Estimates, from a fitted model

For each compound: ML-estimated fundamental gap [eV]; ML-estimated volume per atom [Å³]; ML-estimated formation enthalpy [eV per atom]
TmHSeO₅ 4.9, 11.80, -1.95
Li₂FeGe₃Se₈ 1.7, 24.2, -0.58
Sr₂Co₀.₉₅Ti₀.₀₅Ge₂O₇ 3.2, 14.87, -2.42
BaSrMgSb₂ 1.0, 35.0, -1.07
NaSnP₀.₀₁As₀.₉₉S₄ (Pnnm, #58) 2.2, 24.7, -0.60
Al₃.₈₉C₂.₆N₀.₄ 2.2, 11.23, -0.42
In0.2Ga0.8NO0.05 2.6, 12.14, -0.62
CdGeS₃ 2.8, 22.7, -0.61